Estimated by a model fitted to DFT

We ran ML-r2SCAN+rVV10 on the Cu(001)–N-terminated antiperovskite-type Ti3AlN(001) interface (remark: this method has passed no lab check, and failed one on pairs that react) and found that its work of separation (WoS) is 2.62 J/m². We ran ML-r2SCAN+rVV10 on tetragonal CoSn2(100) covered by face-centered cubic Ag(111) and found that its work of interfacial separation is 1.57 J/m². We ran ML-r2SCAN+rVV10 on I4/mmm ZrH2(112) on P4/mbm V3B2(110) and found that its work of interfacial separation is 3.28 J/m². When tetragonal Cu2HgSiTe4(001) covered by orthorhombic As2O5(100) is calculated with ML-r2SCAN+rVV10, the work of interfacial separation is 1.31 J/m². We ran ML-r2SCAN+rVV10 on CsCl-type HoHg(100) covered by rhombohedral LaCuO3(01-12) and found that its work of interfacial separation is 6.75 J/m². When cubic TiN(100) covered by antiperovskite Ti3AlC(110) is calculated with ML-r2SCAN+rVV10, the work of interfacial separation is 3.59 J/m². We ran ML-r2SCAN+rVV10 on α-W(110) covered by orthorhombic Pt3Ge2(101) and found that its work of interfacial separation is 3.96 J/m². When F-43m InAs(110) on C2/c SrSiO3(11-1) is calculated with ML-r2SCAN+rVV10, the work of interfacial separation is 0.63 J/m². We ran ML-r2SCAN+rVV10 on orthorhombic Ir2Si(010) covered by trigonal Ta2C(0001) and found that its work of interfacial separation is 6.04 J/m². We ran ML-r2SCAN+rVV10 on monoclinic LuNbO4(110) covered by cubic ScPt(110) (remark: this method failed a lab check: work of separation) and found that its work of interfacial separation is 1.84 J/m². When tetragonal CuGaS2(101) covered by hexagonal Re(10-10) is calculated with ML-r2SCAN+rVV10 (remark: this method failed a lab check: work of separation), the work of interfacial separation is 2.13 J/m². When rhombohedral CuAlO2(01-12) covered by cubic Co2MnSi(110) is calculated with ML-r2SCAN+rVV10 (remark: this method failed a lab check: work of separation), the work of interfacial separation is 1.23 J/m². We ran ML-r2SCAN+rVV10 on monoclinic TaAs2(20-1) covered by TaN(10-11) [P-62m] and found that its work of interfacial separation is 2.2 J/m². When Fm-3m Co2FeAl(100) on P4/mmm FePt(101) is calculated with ML-r2SCAN+rVV10, the work of interfacial separation is 4.1 J/m². We ran ML-r2SCAN+rVV10 on Pm-3m VIr3(111) on P63/mmc Ru(10-11) and found that its work of interfacial separation is 5.97 J/m². When D03 Fe3Al(100) covered by hexagonal Zn(0001) is calculated with ML-r2SCAN+rVV10, the work of interfacial separation is 3.08 J/m².